| Formula | Space group | Theory | 12 component of the elastic stiffness tensor in Voigt notation [GPa] |
|---|---|---|---|
| Ca2CuBi3 | Fmmm | ML-r2SCAN | 32 |
| Np3PuSrO8 | P3m1 | ML-r2SCAN | 108 |
| MoCuCa2 | P4/mmm | ML-r2SCAN | 29 |
| VTaGe2 | P4/mmm | ML-r2SCAN | 113 |
| In2PdRhLa | P4/nmm | ML-r2SCAN | 76 |
| Ga8Ag7NaO16 | C2/m | ML-r2SCAN | 97 |
| CuNd2SrS5 | I4/mcm | ML-r2SCAN | 47 |
| NiGa8Tl6Hf3Sr5 | P-3m1 | ML-r2SCAN | 38 |
| Mg5Sc7 | Cm | ML-r2SCAN | 32 |
| Ni2Zn2Ge | Imma | ML-r2SCAN | 102 |
| Al3AgPd4Ca2 | P-4m2 | ML-r2SCAN | 72 |
| ordered Cs0.5K1.5NaBi | P3m1 | ML-r²SCAN+rVV10 | 10 |
| Mn8La7CaO24 | Pm | ML-r²SCAN+U | 125 |
| Sn4SbSe7 | Cm | ML-r2SCAN | 24 |
| Chinese blue (BaCuSi4O10) | - | ML-r2SCAN | 101 |
| Mn3Al2K2O10 | Fdd2 | ML-r2SCAN | 51 |